Approximate values from a learned model for real and hypothetical materials (not simulated directly):

Task: estimate the ML-r2SCAN result for the (111) facet of LaAg4Au [F-43m].
Answer: surface energy σ 0.95 J m-2

Q: What does ML-r2SCAN give for Ce2Ta2CuHg3Cl2O12 [C2/m] (at T = 300 K)?
A: The lattice thermal conductivity κ_l in the absence of isotopic disorder is 2.08 W m⁻¹ K⁻¹.

Q: What does ML-r2SCAN give for MgC2O4 [P21/c]?
A: The optical dielectric constant is 2.65.

Task: estimate the ML-HSE06 result for Ba2Li6CaSiGe2O12 [P-1].
Answer: formation enthalpy -2.46 eV atom⁻¹

Task: estimate the ML-r²SCAN with hybrid band edges result for the interface between a-Nd0.5B0.5O0.6N0.6 and InGaSb2 (remark: a learned potential made the glass; this method failed a lab check; 4f levels left out).
Answer: ΔE_c (barrier for electrons) 2.55 eV

Q: What does an ML model of a dielectric-dependent hybrid+SOC give for the junction between AgNb0.25Ta0.75O3 and KNbO3, (001) orientation, at the in-plane lattice constant of NdGaO3 (remark: this method failed a lab check)?
A: The conduction band offset E_c(KNbO3) − E_c(AgTa0.75Nb0.25O3) is -0.58 eV.

Task: estimate the ML-r2SCAN result for ordered Ba0.5Ca0.5Ga2O4 [P-31m].
Answer: electron effective mass m* 0.35 m_e

Task: estimate the ML-r2SCAN result for LaYFeGe2 [I-4m2].
Answer: predicted E_g 0.00 eV

Q: What does ML-r²SCAN+rVV10 with HSE06 band edges give for the hexagonal Pt2Si3(10-10)/tetragonal ZnGeP2(110) interface (remark: this method failed a lab check)?
A: The barrier height Φ_Bn is 1.13 eV.

Task: estimate the ML-r²SCAN+rVV10 with HSE06 band edges result for an antifluorite Na2Te(111)/cubic Si(100) stack, coincidence cell 4.
Answer: valence band offset E_v(Na2Te) − E_v(Si) -1.33 eV

Q: What does ML-HSE06+SOC give for the junction between In0.1875Al0.125Ga0.6875Sb and GaSb, (001) orientation, at the in-plane lattice constant of InP (remark: this method failed a lab check)?
A: The conduction band offset E_c(GaSb) − E_c(In0.1875Al0.125Ga0.6875Sb) is 0.08 eV.

Q: What does ML-r²SCAN+rVV10 with HSE06 band edges give for a Zn(i) center in LiZnAs [P4/nmm] (remark: further charges may be stable)?
A: The (+/0) CTL above the VBM is 0.69 eV.

Task: estimate the ML-r²SCAN+rVV10 with HSE06 band edges result for the hexagonal Ru(10-11)/monoclinic Bi2O3(11-1) interface (remark: this method failed a lab check).
Answer: barrier height Φ_Bn 1.21 eV

Task: estimate the ML-r²SCAN+rVV10 result for ordered Cd0.5Zn0.5Se [Cm] (at T = 300 K).
Answer: lattice thermal conductivity κ_l in the absence of isotopic disorder 5.1 W m⁻¹ K⁻¹

Task: estimate the ML-r²SCAN+rVV10 result for As25Sn75 metallic glass (remark: a learned potential made the glass).
Answer: energy of formation 0.08 eV atom⁻¹

Q: What does ML-r²SCAN+rVV10 give for amorphous Al31C46Mg23 at 2.448 g/cm³ (remark: a learned potential made the glass)?
A: The energy of formation is 0.08 eV atom⁻¹.